Machine-learning estimates, not calculations

ML-predicted r2SCAN+rVV10 gives hexagonal Tm(101̄0)/cubic KH(100) (remark: this method failed a lab check: work of separation) an ideal work of separation (W_sep) of 0.69 J m⁻².
ML-predicted r2SCAN+rVV10 gives rhombohedral RbYS₂(0001)/rhombohedral GaGeTe(0001) an ideal work of separation (W_sep) of 0.2 J m⁻².